Estimates for ideal, clean interfaces

Crystal  Method  Remark  Work of separation [J/m²]
I41md NbP(101) on I4/mmm Bi2O2Se(103)  surrogate r2SCAN+rVV10  this method failed a lab check: work of separation  1.72
P63/mmc Be(0001) on Ima2 Ba2In2O5(100)  surrogate r2SCAN+rVV10  this method failed a lab check: work of separation  2.74